Estimates for ideal, clean interfaces

| Formula | Functional | Remark | Interface separation energy [J/m²] |
|---|---|---|---|
| TmAu (110) (Pm-3m) deposited on Nb<sub>5</sub>N<sub>6</sub> (0001) (P6<sub>3</sub>/mcm) | estimated r2SCAN+rVV10 | - | 2.3 |
| CuAl (11-2) (C2/m) deposited on TaMoN (001) (P4/nmm) | estimated r2SCAN+rVV10 | - | 1.49 |
| LaTe (100) (Fm-3m) deposited on Ba<sub>3</sub>P<sub>14</sub> (010) (P2<sub>1</sub>/c) | estimated r2SCAN+rVV10 | this method failed a lab check: work of separation | 0.89 |
| Fm-3m Pt(111) on R-3c PrAlO3(0001) | estimated r2SCAN+rVV10 | this method failed a lab check: work of separation | 1.17 |
| Mo<sub>3</sub>Ga (110) (Pm-3n) deposited on ScPd<sub>3</sub> (111) (Pm-3m) | estimated r2SCAN+rVV10 | - | 3.65 |
| Li<sub>2</sub>CN<sub>2</sub> (100) (I4/mmm) deposited on ZrO<sub>2</sub> (001) (P4<sub>2</sub>/nmc) | estimated r2SCAN+rVV10 | - | 1.05 |
| As (0001) (R-3m) deposited on ZrN (100) (Fm-3m) | estimated r2SCAN+rVV10 | - | 1.25 |
| P63/mmc Ta4AlC3(0001) on P63/mmc CaIn2P2(0001) | estimated r2SCAN+rVV10 | this method failed a lab check: work of separation | 2.68 |
| Pb (110) (Fm-3m) deposited on BaS<sub>3</sub> (100) (P-42<sub>1</sub>m) | estimated r2SCAN+rVV10 | this method failed a lab check: work of separation | 0.51 |
| ThO<sub>2</sub> (111) (Fm-3m) deposited on LaNbO<sub>4</sub> (22-1) (C2/c) | estimated r2SCAN+rVV10 | - | 1.74 |
| cubic K2PtCl6 (110)/orthorhombic Pb3O4 (100) | estimated r2SCAN+rVV10 | - | 0.32 |
| P-6m2 WC(10-10) on P21/c As2S3(010) | estimated r2SCAN+rVV10 | this method failed a lab check: work of separation | 0.7 |
| Fm-3m Ir(100) on P4/mmm MnGa(001) | estimated r2SCAN+rVV10 | - | 6.58 |
| CuMnAs (001) (P4/nmm) deposited on Ba<sub>2</sub>SnO<sub>4</sub> (001) (I4/mmm) | estimated r2SCAN+rVV10 | this method failed a lab check: work of separation | 0.91 |
| FePt (100) (P4/mmm) deposited on LiBr (110) (Fm-3m) | estimated r2SCAN+rVV10 | this method failed a lab check: work of separation | 1.02 |
| PrMg<sub>2</sub> (100) (Fd-3m) deposited on Ca<sub>2</sub>PI (10-14) (R-3m) | estimated r2SCAN+rVV10 | this method failed a lab check: work of separation | 1.01 |
| Sr<sub>2</sub>Nb<sub>5</sub>O<sub>9</sub> (001) (P4/mmm) deposited on Rb<sub>2</sub>Se (111) (Fm-3m) | estimated r2SCAN+rVV10 | this method failed a lab check: work of separation | 0.39 |
| Cu<sub>3</sub>Al (100) (Pmmn) deposited on Co (110) (Fm-3m) | estimated r2SCAN+rVV10 | - | 3.35 |
| P-3m1 La2O2Se(01-11) on F-43m BAs(110) | estimated r2SCAN+rVV10 | - | 0.79 |
| PbZrO<sub>3</sub> (001) (Pbam) deposited on LaCuO<sub>2</sub> (01-12) (R-3m) | estimated r2SCAN+rVV10 | - | 1.33 |
| RhSi (110) (P2<sub>1</sub>3) deposited on AgScO<sub>2</sub> (01-12) (R-3m) | estimated r2SCAN+rVV10 | this method failed a lab check: work of separation | 1.52 |
| As<sub>2</sub>SO<sub>6</sub> (001) (P2<sub>1</sub>2<sub>1</sub>2) deposited on CdAs<sub>2</sub> (110) (I4<sub>1</sub>22) | estimated r2SCAN+rVV10 | - | 0.59 |
| TiSi<sub>2</sub> (010) (Cmcm) deposited on TaP (103) (I4<sub>1</sub>md) | estimated r2SCAN+rVV10 | - | 2.92 |
| Pm-3m TiIr3(110) on Pm-3m TbMg(100) | estimated r2SCAN+rVV10 | - | 4.44 |
| WC (11-20) (P-6m2) deposited on Pt (111) (Fm-3m) | estimated r2SCAN+rVV10 | - | 5.34 |
| I4/m Zr5Te4(110) on R-3m As(0001) | estimated r2SCAN+rVV10 | - | 0.66 |
| Ag<sub>2</sub>BaSnS<sub>4</sub> (100) (I222) deposited on MoO<sub>3</sub> (100) (Pnma) | estimated r2SCAN+rVV10 | - | 0.31 |
| Ru (0001) (P6<sub>3</sub>/mmc) deposited on TmTl (100) (Pm-3m) | estimated r2SCAN+rVV10 | - | 3.79 |
| NbN (100) (Fm-3m) deposited on BaMg<sub>2</sub>P<sub>2</sub> (0001) (P-3m1) | estimated r2SCAN+rVV10 | this method failed a lab check: work of separation | 1.09 |
| In (101) (I4/mmm) deposited on Co<sub>2</sub>MnGe (111) (Fm-3m) | estimated r2SCAN+rVV10 | - | 2.96 |
| LaB<sub>6</sub> (111) (Pm-3m) deposited on MoP (0001) (P-6m2) | estimated r2SCAN+rVV10 | - | 3.78 |
| Pmn21 Te2SO7(010) on P212121 BaGeO3(001) | estimated r2SCAN+rVV10 | - | 0.17 |